Approximate values from a learned model for materials that may not exist (not first-principles results).

Formula & Theory & Electron barrier height [eV] \\
\hline
Pt₃Sn(111) coating on fluorite-type ThO₂(111) & ML-r²SCAN+rVV10 with HSE06 band edges & 3.1 \\
Ta(110) coating on lithium niobate-type LiNbO₃(112̄0) & ML-r²SCAN+rVV10 with HSE06 band edges & 0.8 \\
CoAl(110) coating on Si₃N₄(0001) (β-silicon nitride type) & ML-r²SCAN+rVV10 with HSE06 band edges & 3.8 \\
Pt₃Sn(111) coating on fluorite-type BaF₂(111) & ML-r²SCAN+rVV10 with HSE06 band edges & 4.0 \\